{"formula": "Ta3NiGa5", "sg": "R32", "xc": "ML-r²SCAN", "longitudinal sound speed [km/s]": 5.12}